ML estimates for possibly hypothetical materials:

CaIn2O4 (space group Pnma) / ML-r²SCAN (remark: without LO-TO splitting) / top optical phonon 640 cm-1
Ca2Cr3B6PbO18 (space group R-3) / ML-r²SCAN (remark: without LO-TO splitting) / top optical phonon 1314 cm-1
RhB2 (space group P3m1) / ML-r²SCAN (remark: without LO-TO splitting) / top optical phonon 855 cm-1
CsAgSeS3 (space group Cmmm) / ML-r2SCAN+rVV10 (remark: without LO-TO splitting) / top optical phonon 400 cm-1
Ca6SbO8 (space group Fm-3m) / ML-r²SCAN (remark: without LO-TO splitting) / top optical phonon 527 cm-1
Ac2BeO4 (space group P2_1/c) / ML-r2SCANh (remark: without LO-TO splitting) / top optical phonon 812 cm-1
ZnAl2SiS6 (space group C2) / ML-r²SCAN (remark: without LO-TO splitting) / top optical phonon 549 cm-1
La5Lu2Ga7O21 (space group R3) / ML-r²SCAN (remark: without LO-TO splitting) / top optical phonon 724 cm-1